# Neural-network predictions for possibly hypothetical materials (not calculations)

## Zn₂Rh₁₀Bi (Fmmm)
ML-r2SCAN results
least unscreened plasma energy over polarisations: 3.1 eV